# Values estimated by a neural network for real and hypothetical materials

amorphous B57Si43 at 2.772 g/cm³
functional: ML-r2SCAN+rVV10
remark: a learned potential made the glass
modulus of elasticity in tension: 227 GPa

a-HfSiO4 with a PtTi metal gate
functional: ML-r2SCAN
remark: a learned potential made the glass
unrelaxed W_ad: 2.2 J m⁻²